Crystal; Symmetry; Functional; ε2 at 0.75 eV excluding the intraband (Drude) term
Ca2CdPd4Sn3; P-4m2, tetragonal; ML-r2SCAN meta-GGA; 44.6
Nb2Pd9As; P4/mmm, tetragonal; ML-r2SCAN meta-GGA; 41.6
TiTa5; Cmmm; ML-r2SCAN meta-GGA; 45.1
CaAuAs; P63/mmc, hexagonal; ML-r2SCAN meta-GGA; 12.1
Y2NbRh9; P4/mmm, tetragonal; ML-r2SCAN meta-GGA; 52
Ba8Pd2Ag; C2/m, monoclinic; ML-r2SCAN meta-GGA; 33.3
Y3Pt2; R-3c, rhombohedral; ML-r2SCAN meta-GGA; 40.2
Mg2Ti5AlPt5W; P3m1, trigonal; ML-r2SCAN meta-GGA; 39.2
Sc2Be2VCu2W; Amm2, orthorhombic; ML-r2SCAN meta-GGA; 52
Y2Pd2Mn; Immm, orthorhombic; ML-r2SCAN meta-GGA; 46.0
SrAg10Zn2; Fmmm, orthorhombic; ML-r2SCAN meta-GGA; 68
LaCo2Ge2B; P4/mmm, tetragonal; ML-r2SCAN meta-GGA; 27.3
Mn6In5Si; Immm; ML-r2SCAN meta-GGA; 38.7
Co4Cu2ReW; Pm, monoclinic; ML-r2SCAN meta-GGA; 54
HfPd2Ag; I4/mmm, tetragonal; ML-r2SCAN meta-GGA; 3.86
LaMg9Zn3; C2/m, monoclinic; ML-r2SCAN meta-GGA; 74
Ca2CoPt3Si4; P-4m2, tetragonal; ML-r2SCAN meta-GGA; 52
Pd3Al2; Cmmm, orthorhombic; ML-r2SCAN meta-GGA; 27.5
La4SnSe2S; P2/m, monoclinic; ML-r²SCAN+rVV10; 11.7
ordered Sc2AgGa0.5Al0.5; P4/mmm, tetragonal; ML-r2SCAN meta-GGA; 21.4
Zr8GaFe3Ni9; P4/nbm; ML-r2SCAN meta-GGA; 52
CaRuPtAs2; Immm; ML-r2SCAN meta-GGA; 25.7
ordered Ta0.25Nb0.75Ru; P4/mmm, tetragonal; ML-r2SCAN meta-GGA; 45.5
Sr5Pd6Sn6; Im-3m, cubic; ML-r2SCAN meta-GGA; 23.6